La-Mg-Pt compound LaMg₂Pt [Cmcm] by ML-r2SCAN meta-GGA => direction-averaged coefficient of linear thermal expansion (CLTE) at 300 K 13.3 ppm/K
Os(0001) on SrO-ended SrTiO3(001) (cubic perovskite structure) by ML-r2SCAN+rVV10 (remark: this method failed a lab check) => work of separation 0.82 J m-2
VRh3 on GaAs(001) by ML-r2SCAN with HSE06 band edges (remark: this method failed a lab check) => barrier height Φ_Bn 0.66 eV
Ca5Si3 on AlGaAs2(001) by ML-r2SCAN meta-GGA => interface energy -0.80 J m-2
Cu2BeSnSe4 [I-4], interstitial B by an ML model of the study of a defect (r2SCAN, against HSE06's band edges) (remark: further charges may be stable) => defect formation energy at mid-gap under the most favorable growth conditions 3.39 eV
La-Sc compound LaSc [R-3], (0001) surface by ML-r2SCAN meta-GGA => workfunction 3.09 eV
La3O3(PO4) [C2/m] by ML-r2SCAN meta-GGA => clamped-ion permittivity ε_∞ computed with the r2SCAN functional 3.54
Ge(111) contacted by Nb₃Ir by ML-r2SCAN with HSE06 band edges (remark: this method failed a lab check) => barrier height Φ_Bn 0.52 eV
SrClF [Pm] by ML-r2SCAN meta-GGA => K_0 49.7 GPa
a-Al₂O₃/crystalline Zr₃Ti interface, with 7 O/nm² at the interface by ML-r2SCAN meta-GGA (remark: a learned potential made the glass; this method failed a lab check) => effective work function 3.44 eV
LiCuSi₅B₁₂ [P1] by ML-HSE06, on the structure from r2SCAN+rVV10 => optical dielectric constant ε_∞ calculated with HSE06 10.0
Ba₂UCdO₆ (barium uranium cadmium oxide) [R3m] by ML-B3LYP => static dielectric constant κ 18.3